Neither calculated nor measured, every value below is a machine-learned model's estimate of what the named method would find. Some random noise has been added.

Question: For the La(111)/Al-ended Ti3AlC2(0001) (312 MAX structure) interface after the addition of Cl at a coverage of 0.89 ML (remark: this method has passed no lab check, and failed one on pairs that react), what is the relaxed work of separation (cost per unit area of detaching the film, with the impurity on the more favourable face) in surrogate r2SCAN+rVV10? Answer: 1.2 J/m².
We report the surrogate r2SCAN+rVV10 relaxed interfacial work of separation for the Ga(010)/rutile-type TiO2(110) stack with a sheet density of 1.0e15 F atoms per cm² between the layers (remark: this method failed a lab check: a work of adhesion's change between two substrates) as 1.44 J/m2.
According to surrogate r2SCAN+rVV10, the separation energy per unit area (after relaxation, impurity kept on the side that minimizes the energy) for an overlayer of Zn(0001) on W-ended tungsten carbide-type WC(0001) with an amount of H equivalent to 0.11 ML at the buried interface (remark: this method has passed no lab check, and failed one on pairs that react) equals about 2.6 J/m2.
Evaluating the relaxed separation work (lower of the values for leaving the impurity on the film or on the substrate) for the NiAl(110)/rutile-type MgF2(110) boundary decorated with 12.6 H atoms per square nanometre (remark: this method failed a lab check: a work of adhesion's change between two substrates) with surrogate r2SCAN+rVV10 gives 0.5 J/m².
Applied to the In(101)/Al-ended Ta2AlC(0001) (211 MAX structure) junction incorporating C at an areal density of 7.2 nm^-2 (remark: not checked against measurements), surrogate r2SCAN gives the relaxed separation energy per unit area as about 0.62 J/m2.
Turning to Pd(111) deposited over C impurities at 1.3e15 cm⁻² on ZnO(11-20) (wurtzite structure) (remark: not checked against measurements), the surrogate r2SCAN relaxed separation energy per unit area amounts to 0.4 J/m².
Checked the surrogate r2SCAN relaxed separation energy per unit area for an overlayer of Nb(110) on rock salt-type NaCl(110) with 4.6 atoms/nm² of Cl at the buried interface (remark: not checked against measurements) and got 0.2 J/m2.
The work of separation obtained with surrogate r2SCAN+rVV10 for Re(0001) deposited over C impurities at 5.0e14 cm⁻² on tugarinovite-type MoO2(010) (remark: this method has passed no lab check, and failed one on pairs that react) is 1.96 J/m².
